Surrogate-model predictions

Calculations on the ZrTe(10-11) [P-6m2]/NiSb(0001) [P6_3/mmc] interface with estimated r²SCAN+rVV10 yield a work of separation of 3.06 J/m2.
With estimated r²SCAN+rVV10, we obtain for I41/amd LuVO4(100) on F-43m GaN(110) a work of separation of 0.72 J/m2.
Calculations on Pm-3n W(110) on I-4 ZnGa2S4(100) with estimated r²SCAN+rVV10 (remark: this method failed a lab check: work of separation) yield a work of separation of 2.23 J/m2.
Calculations on the ZnSe(111)B [F-43m]/Bi2Te3(0001) [R-3m] interface with estimated r²SCAN+rVV10 yield a work of separation of 0.41 J/m2.
With estimated r²SCAN+rVV10, we obtain for the NbPd3(001) [I4/mmm]/Mo(111) [Im-3m] interface a work of separation of 4.6 J/m2.
Calculations on the YSi(001) [Cmcm]/Nb(110) [Im-3m] interface with estimated r²SCAN+rVV10 yield a work of separation of 2.81 J/m2.
With estimated r²SCAN+rVV10, we obtain for Pm-3m K3OI(100) on Fm-3m CaF2(110) a work of separation of 0.95 J/m2.
Calculations on the Zr2InN(10-10) [P6_3/mmc]/In2Ge2O7(010) [C2/m] interface with estimated r²SCAN+rVV10 (remark: this method failed a lab check: work of separation) yield a work of separation of 2.18 J/m2.
Calculations on the Cr3Si(111) [Pm-3n]/YGa2(0001) [P6/mmm] interface with estimated r²SCAN+rVV10 yield a work of separation of 3.36 J/m2.
With estimated r²SCAN+rVV10, we obtain for Ag(111) on top of lithium niobate-type LiTaO3(11−20) (remark: this method failed a lab check: a work of adhesion's change between two substrates) a work of separation of 0.68 J/m2.
Calculations on Rh(001) on top of FeB-type ZrSi(111) with estimated r²SCAN+rVV10 (remark: this method has passed no lab check, and failed one on pairs that react) yield a work of separation of 4.92 J/m2.
Calculations on the CoSi2(111) [Fm-3m]/Ti2O(10-10) [P-3m1] interface with estimated r²SCAN+rVV10 yield a work of separation of 4.31 J/m2.